Estimates for ideal, clean interfaces

{"compound": "Pm-3m ScPd3(100) on Pnma CaZrO3(100)", "method": "ML-predicted r²SCAN+rVV10", "remark": "this method failed a lab check: work of separation", "work per unit area to separate the interface into two free surfaces [J m⁻²]": 1.77}
{"compound": "orthorhombic LaAsTe(001) on trigonal La2O2Se(01-11)", "method": "ML-predicted r²SCAN+rVV10", "work per unit area to separate the interface into two free surfaces [J m⁻²]": 1.02}
{"compound": "I41/amd Zr9S2(001) on Cmcm InI(010)", "method": "ML-predicted r²SCAN+rVV10", "remark": "this method failed a lab check: work of separation", "work per unit area to separate the interface into two free surfaces [J m⁻²]": 1.97}
{"compound": "cubic YN(100) on cubic Cu3TaS4(100)", "method": "ML-predicted r²SCAN+rVV10", "work per unit area to separate the interface into two free surfaces [J m⁻²]": 1.18}
{"compound": "cubic PbSe(100) on cubic TbNiSb(110)", "method": "ML-predicted r²SCAN+rVV10", "work per unit area to separate the interface into two free surfaces [J m⁻²]": 1.17}
{"compound": "cubic TiIr3(110) on monoclinic MoO2(010)", "method": "ML-predicted r²SCAN+rVV10", "work per unit area to separate the interface into two free surfaces [J m⁻²]": 2.32}
{"compound": "Im-3m Nb(100) on I4/m Ga2Te5(101)", "method": "ML-predicted r²SCAN+rVV10", "remark": "this method failed a lab check: work of separation", "work per unit area to separate the interface into two free surfaces [J m⁻²]": 3.16}
{"compound": "rhombohedral PdCoO2(01-15) on cubic ZrRh3(111)", "method": "ML-predicted r²SCAN+rVV10", "work per unit area to separate the interface into two free surfaces [J m⁻²]": 3.08}